Surrogate-model predictions for materials that may not exist.

| formula | space group | system | theory | remark | result |
|---|---|---|---|---|---|
| Rb2Rh3S4 | Fmmm | - | ML-r2SCAN meta-GGA | - | CBM effective mass 3.4 m_e |
| V3In2Ag2TeS10 | No. 8 | V/Ag site exchange, charge: 0 | ML-r2SCAN meta-GGA | - | antisite pair formation energy (nearby sites) 1.15 eV |
| TlTi6O4C4 | No. 59 | (0 1 0)-oriented surface | an ML model of the study of adsorption in HSE06+D4 (starting from r2SCAN's structures) | - | H* adsorption energy ΔE_ads (hybrid DFT, HSE06+D4) 0.33 eV |
| hexagonal VB2(10-11)/tetragonal AgInS2(101) | - | - | ML-r2SCAN+rVV10 with HSE06 band edges | this method failed a lab check | n-type SBH 0.08 eV |
| CuZn(110) on RuO2(110) (rutile structure) | - | - | ML-r2SCAN+rVV10 | this method failed a lab check | ideal work of separation 1.99 J/m2 |
| In12SnSb2Te9 | No. 139 | - | ML-r2SCAN+rVV10 | - | K_0 50.3 GPa |
| amorphous SiO2–TlBa interface | - | - | ML-r2SCAN meta-GGA | a learned potential made the glass; this method failed a lab check | eWF 2.86 eV |
| Al5Zn4In5Rh6 | Fm-3m | - | ML-r2SCAN meta-GGA | - | E_f -0.50 eV per atom |
| BeTe(001)/TaS2 interface | - | - | ML-r2SCAN meta-GGA | - | specific interfacial energy 0.24 J/m2 |
| amorphous Al56Zr26W18 oxide | - | - | ML-r2SCAN with HSE06's shift | a learned potential made the glass; this method failed a lab check | estimated Tauc-plot optical bandgap 4.34 eV |
| GaP/Al0.5625Ga0.4375As0.1875P0.8125 interface (substrate: GaP(001)) | - | - | ML-HSE06+SOC | this method failed a lab check | VBO (first layer relative to the second layer) 0.16 eV |
| Ba7Al4Ge4Pd9 | No. 51 | - | ML-r2SCAN meta-GGA | - | G 21.7 GPa |